Machine-learning estimates, not calculations

crystal; method; ideal work of separation [J/m2]
Fm-3m HgPo(100) on P63/mmc Cr2AlC(10-10); ML-estimated r²SCAN+rVV10; 1.42